ML estimates for known or invented materials (not first-principles results):

monolayer α-In2Se3 (octahedral In down) on CoSi2(111) by ML-r²SCAN+rVV10 with HSE06 band edges (remark: this method failed a lab check) -> Φ_Bn -0.38 eV
Tl(0001)/thortveitite-type Y2Si2O7(111) stack by ML-r²SCAN+rVV10 (remark: this method failed a lab check) -> work of separation 0.45 J/m^2
Ba2NiIrO6 [R-3m] by ML-DFT-r2SCAN -> hole effective mass 6.0 m0
Mg4Zr7Ta2Co4Sn4 [Pmmm], (011) surface by ML-RPBE -> RPBE-calculated adsorption energy E_ads for CH3 0.03 eV
Sc2FeZn [P4/mmm] by ML-DFT-r2SCAN -> estimated band gap 0.00 eV
In4Ga4Ir6Au5 [I4mm] by ML-DFT-HSE06 -> estimated band gap 0.00 eV
CsMg4P3 [P4/mmm] by ML-DFT-HSE06 -> estimated band gap 2.01 eV
1L-GeSe contacted by ZrC(100) by ML-r²SCAN+rVV10 with HSE06 band edges (remark: this method failed a lab check) -> Φ_Bn 1.08 eV